Formula  Space group  Functional  ΔE_f [eV per atom]
Cu3 Ga4 Rh1 Sr2  P-4m2  ML-DFT (r2SCAN)  -0.40